A fitted model's guesses for real and hypothetical materials (not calculations):

With ML-DFT-r2SCAN, we obtain for tetragonal Sc-Zr-Al compound ScZr₁₂Al₃ [P4/mmm] a volume-normalised absorption cross-section of a small spherical particle in water over 700–1350 nm of 4.1 μm²/μm³.
With ML-DFT-r2SCAN, we obtain for monoclinic Y₂SBr₄ [C2/c] a vibrational free energy at 50 K of 24 meV per atom.